Neural-network predictions for materials that may not exist (not calculations):

ML-DFT-r2SCAN gives the Pt3In/CdSe(000-1) metal-semiconductor junction an areal energy density of the interface of 0.73 J m-2.
ML-r2SCAN+rVV10 gives 1L WSe2 on an AuAl2(111) electrode an unrelaxed interfacial cleavage energy of 0.49 J m-2.
ML-r2SCAN+rVV10 predicts that triclinic Sr2La3CdTe3As2N (P-1) has an electron band mass of 0.61 mₑ.
ML-r2SCAN+rVV10 with HSE06 band edges gives cubic Mg2Ge(111) on a tetragonal SnO2(100) substrate, coincidence cell 2 a VBO (Mg2Ge relative to SnO2) of 3.52 eV.
ML-DFT-HSE06 gives Ca10Y11Au7Se21S8 (P-6m2) a predicted bandgap of 1.46 eV.
ML-DFT-r2SCAN predicts that the point defect Vac_O (q = 0) in cubic Rb2MoO4 (Fd-3m) (O-rich) has a formation energy E_f of 5.06 eV.
ML-DFT-r2SCAN gives tetragonal HfPt5Al (P4/mmm) a modulus of rigidity of 96 GPa.
ML-r2SCAN+rVV10 gives I4/mmm Ba3In2O6(001) on F-43m YPtSb(110) (remark: this method failed a lab check) an ideal work of separation (W_sep) of 1.24 J m-2.
ML-r2SCAN+rVV10 predicts that Bi2Cr3O12 (C2/c) has a predicted bandgap of 2.08 eV.
ML-r2SCAN+rVV10 predicts that monoclinic AlGaSn2As2O12 (P21) has a modulus of rigidity of 124 GPa.
ML-r2SCAN, quasi-harmonic to first order gives tetragonal ScTiPt6 (P4/mmm) a r²SCAN orientation-averaged coefficient of linear thermal expansion at 300 K of 9.0 ×10⁻⁶ K⁻¹.
ML-r2SCAN+rVV10 with HSE06 band edges predicts that tetragonal AgAlS2(101) on a tetragonal SnO2(100) substrate has a VBO (AgAlS2 relative to SnO2) of 2.56 eV.